Estimated by a model fitted to DFT

{"compound": "cubic titanium carbide (100)/CsCl-type VTc (100)", "method": "ML-estimated r2SCAN+rVV10", "ideal work of separation [J/m²]": 5.7}